Surrogate-model predictions

When a pair made of a Cl dopant on a S site and a W dopant on a Mo site (Cl_S–W_Mo) in molybdenite (molybdenum disulphide) [P6_3/mmc, hexagonal] is calculated with ML-hybrid DFT (HSE06), the E_b (energy released on pairing) for (Cl_S-W_Mo)^{0} formed from Cl_S^{0} + W_Mo^{0} is 0.06 eV.
We ran surrogate hybrid DFT (HSE06) on Ge on C's site next to Sc on Si's site in 4H-SiC [P63mc] and found that its E_b (energy released on pairing) for neutral defects is 0.53 eV.
We ran ML-hybrid DFT (HSE06) on a vacancy of N next to a vacancy of Si in β-Si3N4 [P63/m] and found that its E_b (energy released on pairing) for (V_N-V_Si)^{+} formed from V_N^{+} + V_Si^{0} is 3.35 eV.
We ran estimated hybrid DFT (HSE06) on a pair made of a Cl dopant on an O site and an interstitial Fe atom (Cl_O–Fe_i) in wurtzite beryllium oxide [P6_3mc, hexagonal] (remark: shallow levels aren't counted) and found that its (0/-) CTL above the VBM is 7.59 eV.